Estimates for ideal, clean interfaces

| formula | method | remark | work of separation [J/m²] |
|---|---|---|---|
| Pmmn Cu3Al(021) on P6/mmm ThNi2(10-11) | ML-predicted r2SCAN+rVV10 | - | 2.9 |
| tetragonal MoSi$_2$(101)/orthorhombic YGe(010) interface | ML-predicted r2SCAN+rVV10 | - | 2.7 |
| P42/mnm IrO2(110) on I4/mmm TaNi2(001) | ML-predicted r2SCAN+rVV10 | - | 4 |
| rhombohedral Pt$_3$Te$_4$(0001)/hexagonal Sc$_5$Si$_3$(0001) interface | ML-predicted r2SCAN+rVV10 | - | 1.8 |
| tetragonal TiAl(110)/cubic ThN(100) interface | ML-predicted r2SCAN+rVV10 | - | 1.9 |
| cubic Ta(111)/hexagonal Ti$_2$AlC(0001) interface | ML-predicted r2SCAN+rVV10 | - | 4 |
| cubic Ag(100)/tetragonal W$_2$B(101) interface | ML-predicted r2SCAN+rVV10 | - | 2.9 |
| rhombohedral Pt$_2$Te$_3$(0001)/cubic Rb$_2$PbCl$_6$(111) interface | ML-predicted r2SCAN+rVV10 | this method failed a lab check: work of separation | 0.3 |
| Pd(001) deposited on rock salt-type TaN(001) | ML-predicted r2SCAN+rVV10 | this method has passed no lab check, and failed one on pairs that react | 3.7 |
| orthorhombic TaIrTe$_4$(001)/orthorhombic Rb$_2$PtS$_2$(011) interface | ML-predicted r2SCAN+rVV10 | this method failed a lab check: work of separation | 0.4 |
| hexagonal NbSe$_2$(0001)/tetragonal WSi$_2$(110) interface | ML-predicted r2SCAN+rVV10 | - | 1.4 |
| cubic HfMo$_2$(110)/tetragonal RuO$_2$(101) interface | ML-predicted r2SCAN+rVV10 | - | 5 |